Machine-learning estimates, not calculations

{"formula": "h-BN", "sg": "P6_3/mmc, hexagonal", "case": "defect pair of a Nb dopant on a B site and a Cd dopant on a B site", "xc": "ML-estimated HSE06 hybrid DFT", "remark": "shallow levels aren't counted", "(-/0) defect level above the top of the valence band [eV]": 3.64}
{"formula": "monoclinic HfO2", "sg": "P21/c", "case": "F on O's site next to interstitial K", "xc": "ML-HSE06 hybrid DFT", "remark": "shallow levels aren't counted", "(0/2+) defect level above the top of the valence band [eV]": 5.09}
{"formula": "wurtzite AlN", "sg": "P63mc", "case": "Mn on Al's site next to Y on Al's site", "xc": "ML-HSE06 hybrid DFT", "remark": "shallow levels aren't counted", "(+/2+) defect level above the top of the valence band [eV]": 0.66}
{"formula": "rutile (TiO2)", "case": "defect pair of a C dopant on an O site and an Al dopant on a Ti site", "xc": "estimated HSE06 hybrid DFT", "remark": "shallow levels aren't counted", "(3-/3+) defect level above the top of the valence band [eV]": 2.77}
{"formula": "bixbyite In2O3", "sg": "Ia-3, cubic", "case": "defect pair of a S dopant on an O site and a Mo dopant on an In site", "xc": "ML-estimated HSE06 hybrid DFT", "remark": "shallow levels aren't counted", "(+/2+) defect level above the top of the valence band [eV]": 2.11}
{"formula": "hafnon (HfSiO4)", "case": "defect pair of a Mo dopant on a Hf site and a Mn dopant on a Hf site", "xc": "ML-predicted HSE06 hybrid DFT", "remark": "shallow levels aren't counted", "(3-/2-) defect level above the top of the valence band [eV]": 5.6}
{"formula": "alpha-quartz GeO2", "sg": "P3_121, trigonal", "case": "defect pair of an Y dopant on a Ge site and a Fe dopant on a Ge site", "xc": "estimated HSE06 hybrid DFT", "remark": "shallow levels aren't counted", "(0/+) defect level above the top of the valence band [eV]": 1.31}
{"formula": "GaAs", "case": "defect pair of interstitial Na and interstitial Mn", "xc": "estimated HSE06 hybrid DFT", "remark": "shallow levels aren't counted", "(0/+) defect level above the top of the valence band [eV]": 1.34}
{"formula": "α-Al2O3", "case": "defect pair of a W dopant on an Al site and a Si dopant on an Al site", "xc": "ML-predicted HSE06 hybrid DFT", "remark": "shallow levels aren't counted", "(2-/-) defect level above the top of the valence band [eV]": 6.99}
{"formula": "m-ZrO2", "case": "defect pair of interstitial Cu and an Ag dopant on a Zr site", "xc": "ML-HSE06 hybrid DFT", "remark": "shallow levels aren't counted", "(4-/2-) defect level above the top of the valence band [eV]": 5.16}
{"formula": "CaF2", "sg": "Fm-3m, cubic", "case": "defect pair of interstitial N and a Ca vacancy defect", "xc": "surrogate HSE06 hybrid DFT", "remark": "shallow levels aren't counted", "(2+/3+) defect level above the top of the valence band [eV]": 0.44}
{"formula": "2H-MoS2", "sg": "P6_3/mmc, hexagonal", "case": "defect pair of a Si dopant on a Mo site and a Be dopant on a Mo site", "xc": "ML-HSE06 hybrid DFT", "remark": "shallow levels aren't counted", "(-/0) defect level above the top of the valence band [eV]": 0.31}
{"formula": "β-Ga2O3", "case": "defect pair of a Sc dopant on a Ga site and a La dopant on a Ga site", "xc": "surrogate HSE06 hybrid DFT", "remark": "shallow levels aren't counted", "(0/+) defect level above the top of the valence band [eV]": 0.58}
{"formula": "3C-SiC", "sg": "F-43m", "case": "Cl on C's site next to Lu on C's site", "xc": "surrogate HSE06 hybrid DFT", "remark": "shallow levels aren't counted", "(3+/4+) defect level above the top of the valence band [eV]": 0.38}
{"formula": "AlAs", "case": "defect pair of interstitial H and a Fe dopant on an Al site", "xc": "ML-HSE06 hybrid DFT", "remark": "shallow levels aren't counted", "(2-/0) defect level above the top of the valence band [eV]": 1.68}
{"formula": "Ge", "case": "defect pair of interstitial Co and a substitutional As atom", "xc": "ML-predicted HSE06 hybrid DFT", "remark": "shallow levels aren't counted", "(+/2+) defect level above the top of the valence band [eV]": 0.59}
{"formula": "zircon-type ZrSiO4", "case": "defect pair of an In dopant on a Si site and a Ga dopant on a Zr site", "xc": "estimated HSE06 hybrid DFT", "remark": "shallow levels aren't counted", "(2-/-) defect level above the top of the valence band [eV]": 1.36}
{"formula": "GaSb", "case": "defect pair of an Y dopant on a Ga site and a Ga-on-Sb antisite", "xc": "ML-HSE06 hybrid DFT", "remark": "shallow levels aren't counted", "(-/0) defect level above the top of the valence band [eV]": 0.2}
{"formula": "MgO", "sg": "Fm-3m", "case": "I on O's site next to Ti on Mg's site", "xc": "ML-estimated HSE06 hybrid DFT", "remark": "shallow levels aren't counted", "(2+/3+) defect level above the top of the valence band [eV]": 2.67}
{"formula": "CdTe", "case": "defect pair of interstitial N and a Br dopant on a Te site", "xc": "ML-estimated HSE06 hybrid DFT", "remark": "shallow levels aren't counted", "(+/2+) defect level above the top of the valence band [eV]": 0.09}
{"formula": "GaN", "case": "defect pair of interstitial Mn and interstitial Li", "xc": "ML-HSE06 hybrid DFT", "remark": "shallow levels aren't counted", "(+/2+) defect level above the top of the valence band [eV]": 1.9}
{"formula": "ordered Hf0.5Zr0.5O2", "sg": "Pc, monoclinic", "case": "defect pair of a S dopant on an O site and a Ga dopant on a Zr site, ordered arrangement of the alloy atoms", "xc": "ML-estimated HSE06 hybrid DFT", "remark": "shallow levels aren't counted", "(5+/7+) defect level above the top of the valence band [eV]": 0.67}
{"formula": "GaP", "case": "defect pair of interstitial Mn and a Si dopant on a Ga site", "xc": "ML-predicted HSE06 hybrid DFT", "remark": "shallow levels aren't counted", "(0/+) defect level above the top of the valence band [eV]": 1.8}
{"formula": "rhombohedral LaAlO3", "case": "defect pair of a Sn dopant on an Al site and a S dopant on an O site", "xc": "surrogate HSE06 hybrid DFT", "remark": "shallow levels aren't counted", "(+/3+) defect level above the top of the valence band [eV]": 1.34}
{"formula": "α-quartz SiO2", "sg": "P3_221, trigonal", "case": "defect pair of interstitial H and interstitial Cu", "xc": "surrogate HSE06 hybrid DFT", "remark": "shallow levels aren't counted", "(2+/3+) defect level above the top of the valence band [eV]": 0.67}
{"formula": "CuAu-I ordered In0.5Ga0.5As", "sg": "P-4m2, tetragonal", "case": "defect pair of a Na dopant on a Ga site and a Be dopant on a Ga site, ordered arrangement of the alloy atoms", "xc": "ML-HSE06 hybrid DFT", "remark": "shallow levels aren't counted", "(-/0) defect level above the top of the valence band [eV]": 0.12}
{"formula": "wurtzite ZnO", "sg": "P63mc", "case": "Sn on Zn's site next to interstitial Zn", "xc": "ML-estimated HSE06 hybrid DFT", "remark": "shallow levels aren't counted", "(2+/4+) defect level above the top of the valence band [eV]": 1.45}